Estimated by a model fitted to DFT

I4/m Nb5Te4(100) on I4/m Ti5Te4(100) | ML-r²SCAN+rVV10 | work of separation 1.57 J/m²
I4/mmm Sr2ZnN2(001) covered by Fm-3m NbN(100) | ML-r²SCAN+rVV10 (remark: this method failed a lab check: work of separation) | work of separation 1.03 J/m²
P63/mmc LaSeF(10-10) covered by P63/mmc Co(10-10) | ML-r²SCAN+rVV10 (remark: this method failed a lab check: work of separation) | work of separation 0.74 J/m²
Fm-3m RbF(100) covered by Pm-3m CoAl(110) | ML-r²SCAN+rVV10 (remark: this method failed a lab check: work of separation) | work of separation 0.42 J/m²
I-42d AgInSe2(110) covered by Fd-3m MgCu2(111) | ML-r²SCAN+rVV10 (remark: this method failed a lab check: work of separation) | work of separation 1.45 J/m²
Ce(111)/Si-terminated W5Si3-type Mo5Si3(110) stack | ML-r²SCAN+rVV10 (remark: this method has passed no lab check, and failed one on pairs that react) | work of separation 3.08 J/m²
P6/mmm NbB2(10-11) on Pm-3m HfRu(100) | ML-r²SCAN+rVV10 | work of separation 4.07 J/m²
Pnma YScO3(110) on R-3m Ba3P2O8(0001) | ML-r²SCAN+rVV10 | work of separation 1.22 J/m²
V(110)/TaN(11−20) (ε-TaN type) stack | ML-r²SCAN+rVV10 (remark: this method has passed no lab check, and failed one on pairs that react) | work of separation 4.7 J/m²
Cmcm BaPdS2(110) covered by Fddd SrN6(001) | ML-r²SCAN+rVV10 | work of separation 0.4 J/m²
Cc Cu2SiSe3(010) covered by Pmmn RuB2(110) | ML-r²SCAN+rVV10 (remark: this method failed a lab check: work of separation) | work of separation 1.78 J/m²
P-421c Pd4Se(100) covered by Fd-3m LuIr2(110) | ML-r²SCAN+rVV10 | work of separation 3.91 J/m²
I-42m Ag2BaGeS4(001) covered by Pm-3m BaSnO3(100) | ML-r²SCAN+rVV10 | work of separation 0.65 J/m²
Pm-3m Cu3Au(111) covered by Pm-3m AuZn(111) | ML-r²SCAN+rVV10 | work of separation 2.53 J/m²
R-3m Pt3Te4(0001) on Im-3m V(100) | ML-r²SCAN+rVV10 | work of separation 2.17 J/m²
Pnma GaO2H(100) covered by R-3m PdCoO2(0001) | ML-r²SCAN+rVV10 (remark: this method failed a lab check: work of separation) | work of separation 1.47 J/m²